MnMoCO$_6$ (P2$_1$2$_1$2) / ML-r2SCAN+U+rVV10 / highest phonon frequency ω$_{max}$ 1496 cm⁻¹
AgInSSe (I2$_1$2$_1$2$_1$) / ML-r2SCAN+rVV10 / highest phonon frequency ω$_{max}$ 319 cm⁻¹
K3Cr11S18 (C2/m) / ML-DFT (r2SCAN) / highest phonon frequency ω$_{max}$ 399 cm⁻¹
MgNiF4 (I41md) / ML-r2SCAN+U / highest phonon frequency ω$_{max}$ 592 cm⁻¹
Na2CuTlS3 (P21/c) / ML-DFT (r2SCAN) / highest phonon frequency ω$_{max}$ 331 cm⁻¹
GaNbS$_4$ (I$\bar{4}$) / ML-r2SCAN+rVV10 / highest phonon frequency ω$_{max}$ 459 cm⁻¹
NbRu$_3$ (P6$_3$/mmc) / ML-DFT (r2SCAN) / highest phonon frequency ω$_{max}$ 247 cm⁻¹
Ba$_2$Lu$_2$O$_2$Se$_3$ (C2/m) / ML-r2SCAN+rVV10 / highest phonon frequency ω$_{max}$ 606 cm⁻¹
Cu2Ti2SnO8 (C2/m) / ML-r2SCAN+U / highest phonon frequency ω$_{max}$ 778 cm⁻¹
Na$_2$CuAsS$_3$ (P2$_1$/c) / ML-DFT (r2SCAN) / highest phonon frequency ω$_{max}$ 406 cm⁻¹
Rb$_6$Cd$_3$Ge$_4$Cl$_{20}$ (C2/c) / ML-r2SCAN+rVV10 / highest phonon frequency ω$_{max}$ 299 cm⁻¹
ordered Na$_{2.25}$Li$_{0.75}$BSe$_3$ (P2$_1$) / ML-DFT (r2SCAN) / highest phonon frequency ω$_{max}$ 777 cm⁻¹
Ti$_5$Sn$_3$Ge$_2$Ru$_3$ (P6$_3$/mcm) / ML-DFT (r2SCAN) / highest phonon frequency ω$_{max}$ 307 cm⁻¹
PtSn3Se4S4 (P-3m1) / ML-r2SCAN+rVV10 / highest phonon frequency ω$_{max}$ 330 cm⁻¹
RbPd$_2$S$_3$ (R$\bar{3}$m) / ML-DFT (r2SCAN) / highest phonon frequency ω$_{max}$ 364 cm⁻¹
FeAg2GaF8 (P2/m) / ML-DFT (r2SCAN) / highest phonon frequency ω$_{max}$ 605 cm⁻¹